Please note that all values here are machine-learned estimates of the indicated method's results, not actual calculations or measurements. Some random noise has been added.

If ML-predicted r2SCAN+rVV10 is used for the Cu(001)/Mo2N(001) (anti-anatase structure) interface after the addition of Mg at an areal density of 8.9 nm^-2 (remark: this method has passed no lab check, and failed one on pairs that react), the resulting work of separation is about 2.6 J/m².
If you need the binding energy (energy released when two neutral defects form a neutral pair) for one Cu atom in an interstitial position immediately neighbouring an extra Au atom between lattice sites in Ga2O3, ML-predicted HSE06 gives about 1.4 eV.
ML-predicted HSE06 neutral-state binding energy for the first-neighbour pair formed by an interstitial W atom and S on the Si sublattice in silicon: about 0.7 eV.
The ML-predicted HSE06 value of the pair dissociation energy (energy needed to split the neutral pair into isolated neutral defects) for Br substituting for N in the first coordination shell of Sr on the Al sublattice in AlN (P63mc) is about 4.68 eV.
For a pair of adjacent defects in GeO2 (P42/mnm) comprising an interstitial vanadium atom and an interstitial C atom, the pair stabilization energy (energy saved by combining two neutral defects into a neutral complex) expected from ML-predicted HSE06 is 1.9 eV.
ML-predicted HSE06 puts the pairwise binding energy for Sb at a site normally held by O in the first coordination shell of the S interstitial in rock-salt MgO (remark: all defects neutral) at 1.3 eV.
With exchange and correlation described by ML-predicted r2SCAN, the bulk-to-interface transfer energy (dopant energy at the best interface site minus that in the semiconductor) for Lu on Si(111) with interstitial Ti at the interface (remark: an idealized interface) is -2.6 eV.
For a system consisting of the Br-on-Si substitution paired with one S atom in place of a host Ge atom at nearest-neighbour distance in SiGe, ordered as zinc blende (the real alloy is random), the ML-predicted HSE06 pairing energy (isolated neutral defects minus neutral pair, positive if bound) is 2.6 eV.
The ML-predicted HSE06 data give the total neutral-cluster binding energy for the dopant-decorated vacancy BBi2V in Ge (Fd-3m) as 3.5 eV.
